A fitted model's guesses (not first-principles results).

ML-r2SCAN meta-GGA run on amorphous B11Co73Ge16 alloy (remark: a learned potential made the glass; the modulus is about 15% above a fully relaxed glass's) finished: Young's modulus = 145 GPa
ML-r2SCAN+rVV10 with HSE06 band edges run on Zr2N2S (0001) [P63/mmc]/lead fluoride (111) [Fm-3m] heterostructure finished: valence offset (film less substrate) = 2.58 eV